# Properties predicted by machine learning for possibly hypothetical materials (not simulated directly)

Crystal & Space group & Functional & Remark & Result \\
\hline
Ge3 Mg2 O8 & C2/m & ML-r2SCANh & - & high-frequency dielectric constant 3.22 \\
CaHI (001) (P4/nmm) grown on AlSb (100) (F-43m) & - & ML-r2SCAN+rVV10 & this method failed a lab check & interface separation energy 0.21 J/m² \\